Machine-learning estimates, not calculations

{"formula": "P63/mmc Er(0001) on Fm-3m Rb2TeCl6(111)", "xc": "ML-predicted r2SCAN+rVV10", "remark": "this method failed a lab check: work of separation", "work of separation per unit area [J/m2]": 2.33}